Surrogate-model predictions for known or invented materials (not first-principles results)

Ni3As4Pd21S8 (space group P2/m) was studied in ML-r²SCAN, where its R at λ = 650 nm equals 56.4 %.
Within ML-r²SCAN, monoclinic Mg<sub>2</sub>HfNb<sub>3</sub>N<sub>6</sub> (space group C2/m) is found to have a ρ<sub>0</sub> × λ of 19.2 ×10⁻¹⁶ Ω m².
Within ML-r2SCAN with HSE06 band edges, a F-for-O substitution in monoclinic Ba<sub>2</sub>Y<sub>2</sub>O<sub>5</sub> (space group C2/m) (in the growth that favours it most) (remark: further charges may be stable) is found to have a ΔE<sub>f</sub>(q = 0) with the Fermi energy at the VBM of 1.18 eV.
tetragonal LiZn<sub>2</sub>InTe<sub>4</sub> (space group I-4) was studied in ML-HSE06, where its net magnetic moment μ equals 0.000 Bohr magnetons per atom.
glassy 37B<sub>2</sub>O<sub>3</sub>·52.1SiO<sub>2</sub>·11MgO was studied in ML-r2SCAN+rVV10 (remark: a learned potential made the glass), where its mean cation coordination number equals 3.51.
Within ML-r2SCAN shifted to the HSE06 gap, Lu3BiO6 (space group Pc) is found to have a predicted absorption edge offset above E<sub>g</sub> of 0.148 eV.
Within ML-r²SCAN, tetragonal CaY<sub>2</sub>SnP (space group P4/mmm) is found to have a minimum Drude plasma frequency over polarization directions of 2.47 eV.
orthorhombic Sc<sub>3</sub>Sb<sub>2</sub> (space group Cmmm) was studied in ML-r²SCAN, where its characteristic Debye temperature Θ equals 318 K.
trigonal Y<sub>4</sub>U<sub>6</sub>As<sub>6</sub>P<sub>9</sub> (space group P-3m1) was studied in ML-r²SCAN, where its bulk modulus under hydrostatic loading equals 84 GPa.
Within ML-r²SCAN, Ba16Ca6NbIrPt2 (space group P-6m2) is found to have a product of resistivity and electron mean free path along the least favourable axis of 96 ×10⁻¹⁶ Ω m².
tetragonal Ag<sub>2</sub>BeSnS<sub>4</sub> (space group I-42m) was studied in ML-HSE06, where its predicted minimum vertical band gap in the presence of SOC equals 1.37 eV.
Within ML-r²SCAN, tetragonal ScGe<sub>2</sub>NbO<sub>8</sub> (space group I-4m2) is found to have a second-order elastic constant C<sub>12</sub> of 76 GPa.